* W(110) coating on bixbyite-type In2O3(110): ML-r2SCAN+rVV10 (remark: this method failed a lab check) work of separation 2.63 J/m²
* Ni(111) coating on WB(110): ML-r2SCAN+rVV10 (remark: this method failed a lab check) work of separation 4.30 J/m²
* Sr(111) coating on Ti5Si3(10−10): ML-r2SCAN+rVV10 (remark: this method failed a lab check) work of separation 1.81 J/m²
* TiN(001) coating on Pb-terminated PbTiO3(100): ML-r2SCAN+rVV10 (remark: this method failed a lab check) work of separation 0.75 J/m²
* Pt(111) coating on LaAlO3(11−20): ML-r2SCAN+rVV10 (remark: this method failed a lab check) work of separation 1.34 J/m²
* Ta(110) on Mo2C(111) (ζ-Fe2N structure): ML-r2SCAN+rVV10 (remark: this method failed a lab check) work of separation 4.55 J/m²
* Au(111) coating on NbO(110): ML-r2SCAN+rVV10 (remark: this method failed a lab check) work of separation 2.65 J/m²
* Fe(110) coating on IrO2(100): ML-r2SCAN+rVV10 (remark: this method failed a lab check) work of separation 4.12 J/m²
* Na(110) coating on YAlO3(001): ML-r2SCAN+rVV10 (remark: this method failed a lab check) work of separation 0.75 J/m²
* Pt3Sn(111) on VSi-ended V3Si(001) (A15 structure): ML-r2SCAN+rVV10 (remark: this method failed a lab check) work of separation 4.14 J/m²
* Pb(001) on Sr-ended SrHfO3(010) (orthorhombic perovskite structure): ML-r2SCAN+rVV10 (remark: this method failed a lab check) work of separation 0.49 J/m²
* Ag(001) coating on SrMoO4(112): ML-r2SCAN+rVV10 (remark: this method failed a lab check) work of separation 0.59 J/m²
* Ga(010) on Sr-ended SrZrO3(101) (orthorhombic perovskite structure): ML-r2SCAN+rVV10 (remark: this method failed a lab check) work of separation 1.11 J/m²
* CoAl(110) coating on SrHfO3(001): ML-r2SCAN+rVV10 (remark: this method failed a lab check) work of separation 1.53 J/m²
* Ir(111) coating on Co-terminated CoSi(111): ML-r2SCAN+rVV10 (remark: this method failed a lab check) work of separation 4.12 J/m²
* Pd(111) coating on Al-terminated Ti3AlC2(0001): ML-r2SCAN+rVV10 (remark: this method failed a lab check) work of separation 4.60 J/m²
* Y(0001) coating on corundum-type Al2O3(01−12): ML-r2SCAN+rVV10 (remark: this method failed a lab check) work of separation 2.00 J/m²
* TiAl(101) coating on WSi2(001): ML-r2SCAN+rVV10 (remark: this method failed a lab check) work of separation 3.69 J/m²
* CuAu(101) coating on CeO2(110): ML-r2SCAN+rVV10 (remark: this method failed a lab check) work of separation 1.04 J/m²
* Re(0001) on Y-ended YB2(0001) (aluminium diboride structure): ML-r2SCAN+rVV10 (remark: this method failed a lab check) work of separation 3.55 J/m²
* Pt(111) on N-ended Ta2N(−12−11) (ε-Fe2N structure): ML-r2SCAN+rVV10 (remark: this method failed a lab check) work of separation 4.25 J/m²
* In(101) on Sb2O3(100) (valentinite structure): ML-r2SCAN+rVV10 (remark: this method failed a lab check) work of separation 0.24 J/m²
* Ag(001) on AlN(11−20) (wurtzite structure): ML-r2SCAN+rVV10 (remark: this method failed a lab check) work of separation 1.20 J/m²
* Pt3Sn(111) coating on Ti-terminated Ti3AlC2(0001): ML-r2SCAN+rVV10 (remark: this method failed a lab check) work of separation 5.08 J/m²